Estimates, from a fitted model

ML-estimated thermal conductivity λ [W/m·K]:
Ca2.98Al2Fe0.02Si3H0.28O12: 6.1
KSi3As3: 3.90
Ca2PO3F: 2.44
Ca$_3$Cd$_6$Sb$_8$Tb$_2$: 1.16
F$_3$KSr: 3.16
Fe$_2$PH$_2$CO$_7$: 2.26
ordered Mg$_2$Si$_{0.25}$Sn$_{0.75}$: 3.84
Ba$_{2.88}$Fe$_{0.09}$Mn$_{0.006}$Ca$_{0.024}$Al$_2$Ge$_3$O$_{12}$: 2.56
CuCo$_{0.4}$Sn$_{1.6}$S$_4$: 1.07
GeSe$_3$Zn: 1.74
monoclinic GeS$_{1.9}$O$_{0.1}$ (C2/c, no. 15): 2.83
ordered Ca$_2$Sn$_{0.75}$Ge$_{0.25}$: 0.96
Ag3PN2O6: 0.69
P0.95Sb0.05 (Cmce): 13.9
Mo5Si2.71P0.29: 13.7
orthorhombic Co$_{0.95}$Hf$_{0.05}$P$_2$ (Pnnm, no. 58): 17.1
ordered Sr$_{0.5}$Ca$_{0.5}$Fe$_2$O$_4$: 4.01
NaO$_4$SmTi: 1.97
LiO$_5$TeV: 1.63
K5NdSCl12: 0.62
NiPrSb$_3$: 10.9
CsFeMgSe$_3$: 1.11
CuCo0.26Sn1.74S4 (Fd-3m): 1.27
Na2Al2Se3S: 1.24